Learned estimates of DFT results (not calculations).

With ML-r2SCAN+rVV10, we obtain for the cesium copper cadmium sulfide Cs4Cu2Cd5S8 (Pban, orthorhombic) a hole mass of 3.4 m_e.
Calculations on the (111) surface of barium hafnium titanium oxide Ba4Hf3TiO12 (Amm2, orthorhombic) (from the bulk band edges) with ML-r2SCAN yield an ionization energy of 4.97 eV.